Estimates for ideal, clean interfaces

Task: estimate the ML-estimated r²SCAN+rVV10 result for IrGe<sub>4</sub> (0001) on a NdTe (100) substrate.
Answer: work of separation W<sub>sep</sub> 1.6 J/m^2

Task: estimate the ML-estimated r²SCAN+rVV10 result for Ti<sub>3</sub>AlC<sub>2</sub> (0001) on a ScPd<sub>3</sub> (110) substrate.
Answer: work of separation W<sub>sep</sub> 4.4 J/m^2

Q: What does ML-estimated r²SCAN+rVV10 give for B (11-20) on a GeAsSe (001) substrate?
A: The work of separation W<sub>sep</sub> is 1.3 J/m^2.

Q: What does ML-estimated r²SCAN+rVV10 give for TaO<sub>2</sub> (100) on a FePt (001) substrate?
A: The work of separation W<sub>sep</sub> is 3 J/m^2.